- HfGe2–Si(100) interface, with W segregated at the interface: ML-DFT (r2SCAN) interface energy 0.85 J/m²
- In–β-Ga2O3(001) interface: ML-DFT (r2SCAN) interface energy 0.92 J/m²